Estimates for ideal, clean interfaces

formula; functional; remark; W_sep [J/m^2]
Ti3AlN (100) on an Ag2SiS3 (001) substrate; estimated r2SCAN+rVV10; this method failed a lab check: work of separation; 1.58
Zr5Al3C (10-10) on a KNbO3 (100) substrate; estimated r2SCAN+rVV10; this method failed a lab check: work of separation; 0.66
Ac (111) on a BaNb4O6 (001) substrate; estimated r2SCAN+rVV10; -; 1.99
V3B4 (001) on a ThRh3 (110) substrate; estimated r2SCAN+rVV10; -; 5.43
Im-3m Li(110) on Fd-3m HfMo2(111); estimated r2SCAN+rVV10; -; 2.43
Na (110) on a MnPt (110) substrate; estimated r2SCAN+rVV10; -; 1.6
hexagonal Co (0001) on a MgSe2 (100) substrate; estimated r2SCAN+rVV10; this method failed a lab check: work of separation; 1.62
Ni3S2 (10-11) on a Th (100) substrate; estimated r2SCAN+rVV10; -; 3.01
ScAs (100) on an Al (100) substrate; estimated r2SCAN+rVV10; -; 1.27
Pd (001)/Si-terminated RuSi (111); estimated r2SCAN+rVV10; this method has passed no lab check, and failed one on pairs that react; 4.29
P4/mmm TiAlN2(110) [rock salt (100)] on Pn-3m SiC2N4(100); estimated r2SCAN+rVV10; this method failed a lab check: work of separation; 1.48
VNi3 (112) on a cubic C (111) substrate; estimated r2SCAN+rVV10; this method failed a lab check: work of separation; 5.75
SrMg2Sb2 (10-11) on a CdTe (100) substrate; estimated r2SCAN+rVV10; -; 0.56
Rb2PtCl6 (100) on a Ca4Bi2O (001) substrate; estimated r2SCAN+rVV10; -; 0.3
MoP (0001) on a FeNi3 (111) substrate; estimated r2SCAN+rVV10; -; 4.86
SnO2 (100) on an AlInP2 (100) [zincblende (110)] substrate; estimated r2SCAN+rVV10; -; 1.78